Q: What does ML-r2SCAN+rVV10 with HSE06 band edges give for an O atom occupying a S lattice site (O_S) in orthorhombic Bi2S3 (Pnma, no. 62) (under the most favorable growth conditions for the defect) (remark: further charges may be stable)?
A: The energy of defect formation with the Fermi level at the gap centre is 0.59 eV.

Task: estimate the ML-r2SCAN+rVV10 with HSE06 band edges result for K on Ba's site in Ba3P2Se8 (P21/c) (in the growth that favours it most) (remark: further charges may be stable).
Answer: energy of defect formation with the Fermi level at the gap centre -0.02 eV

Task: estimate the ML-r2SCAN+rVV10 with HSE06 band edges result for the Se self-interstitial (Se_i) in rhombohedral GaCsSe3 (R-3, no. 148) (under the most favorable growth conditions for the defect) (remark: further charges may be stable).
Answer: energy of defect formation with the Fermi level at the gap centre 0.49 eV

Task: estimate the ML-r2SCAN with HSE06 band edges result for a Si atom occupying a vanadium lattice site (Si_V) in orthorhombic VTlS3 (Pnma, no. 62) (under the most favorable growth conditions for the defect) (remark: further charges may be stable).
Answer: energy of defect formation with the Fermi level at the gap centre 1.07 eV

Task: estimate the ML model of the study of a defect (r2SCAN, against HSE06's band edges) result for a Mg atom occupying an In lattice site (Mg_In) in cubic ordered In0.75Al0.25P (P-43m, no. 215) (remark: further charges may be stable).
Answer: defect formation enthalpy at mid-gap E_F under the growth conditions most favourable to the defect 0.34 eV

Task: estimate the ML model of the study of a defect (r2SCAN, against HSE06's band edges) result for a Nb atom occupying a Hf lattice site (Nb_Hf) in triclinic Hf3CeO8 (P1, no. 1) (remark: further charges may be stable).
Answer: defect formation enthalpy at mid-gap E_F under the growth conditions most favourable to the defect -0.12 eV

Q: What does ML-r2SCAN with HSE06 band edges give for Tl vacancy in TlLiZrS3 (Cmcm) (in the growth that favours it most) (remark: further charges may be stable)?
A: The energy of defect formation with the Fermi level at the gap centre is 0.08 eV.

Task: estimate the ML model of the study of a defect (r2SCAN, against HSE06's band edges) result for a H interstitial (H_i) in orthorhombic Ta2Sn2CeGaLiO13 (C2221, no. 20) (remark: further charges may be stable).
Answer: defect formation enthalpy at mid-gap E_F under the growth conditions most favourable to the defect -0.43 eV

Q: What does ML-r2SCAN with HSE06 band edges give for a P atom occupying an O lattice site (P_O) in tetragonal SiO2 (I-42d, no. 122) (under the most favorable growth conditions for the defect) (remark: further charges may be stable)?
A: The energy of defect formation with the Fermi level at the gap centre is 3.52 eV.

Q: What does an ML model of the study of a defect (r2SCAN, against HSE06's band edges) give for a H interstitial (H_i) in hexagonal Sn3Mg2O8 (P63mc, no. 186) (remark: further charges may be stable)?
A: The defect formation enthalpy at mid-gap E_F under the growth conditions most favourable to the defect is -0.55 eV.

Q: What does an ML model of the study of a defect (r2SCAN, against HSE06's band edges, with one trapped carrier's self-interaction removed) give for interstitial Mg in ZrSnO4 (Cmmm) (remark: further charges may be stable)?
A: The defect formation enthalpy at mid-gap E_F under the growth conditions most favourable to the defect is -0.30 eV.

Task: estimate the ML-r2SCAN with HSE06 band edges result for N on Se's site in ZnAl4As4Se (R3m) (in the growth that favours it most) (remark: further charges may be stable).
Answer: energy of defect formation with the Fermi level at the gap centre 1.89 eV

Task: estimate the ML-r2SCAN with HSE06 band edges result for a Cl atom occupying an O lattice site (Cl_O) in monoclinic InAlMg11Ge6O26 (P21, no. 4) (under the most favorable growth conditions for the defect) (remark: further charges may be stable).
Answer: energy of defect formation with the Fermi level at the gap centre 1.14 eV

Task: estimate the ML-r2SCAN+rVV10 with HSE06 band edges result for a Te vacancy (V_Te) in tetragonal Al2Te5 (I4/m, no. 87) (under the most favorable growth conditions for the defect) (remark: further charges may be stable).
Answer: energy of defect formation with the Fermi level at the gap centre 1.60 eV

Q: What does ML-r2SCAN+rVV10 with HSE06 band edges give for a H interstitial (H_i) in cubic SrSe (Fm-3m, no. 225) (under the most favorable growth conditions for the defect) (remark: further charges may be stable)?
A: The energy of defect formation with the Fermi level at the gap centre is 2.09 eV.

Task: estimate the ML-r2SCAN with HSE06 band edges result for Er on Sc's site in ScVO4 (Cmcm) (in the growth that favours it most) (remark: further charges may be stable).
Answer: energy of defect formation with the Fermi level at the gap centre 0.53 eV